Estimated by a model fitted to DFT

- zinc blende GaP (F4̄3m), Ga-site vacancy complexed with an interstitial Cu atom: surrogate DFT-HSE06 (remark: shallow levels aren't counted) charge-state transition level (1+/0) under the CBM 2.22 eV
- α-quartz SiO2 (P3221), C on O's site next to interstitial O: ML-predicted DFT-HSE06 (remark: shallow levels aren't counted) charge-state transition level (0/1-) under the CBM 2.62 eV
- HfSiO₄ (I4₁/amd), F at the O position complexed with I at the O position: estimated DFT-HSE06 (remark: shallow levels aren't counted) charge-state transition level (3+/2+) under the CBM 6.92 eV
- m-HfO₂, Ba at the Hf position complexed with Re at the Hf position: ML-DFT-HSE06 (remark: shallow levels aren't counted) charge-state transition level (2-/3-) under the CBM 0.41 eV